Surrogate-model predictions

formula; method; remark; work of separation [J/m²]
γ′-Cu₃Al(100) covered by cubic SrHg(100); ML-predicted r2SCAN+rVV10; -; 1.93
Pm-3n Nb3Sn(100) on Cmcm YSi(001); ML-predicted r2SCAN+rVV10; -; 3.01
P63/mmc BaNiO3(10-10) on R-3m MgB9N(0001); ML-predicted r2SCAN+rVV10; -; 1.83
rhombohedral RbHoS₂(0001) covered by tetragonal Sr₄P₂O(110); ML-predicted r2SCAN+rVV10; -; 0.81
Pmmn RuB2(001) on Im-3m Nb(110); ML-predicted r2SCAN+rVV10; -; 4.4
hcp Er(10-10) covered by orthorhombic ZrSi(001); ML-predicted r2SCAN+rVV10; -; 2.71
trigonal SiTe₂(10-10) covered by L12 Ni₃Si(100); ML-predicted r2SCAN+rVV10; -; 2.74
ZnF₂(100)/Au(001) interface; ML-predicted r2SCAN+rVV10; this method has passed no lab check, and failed one on pairs that react; 0.42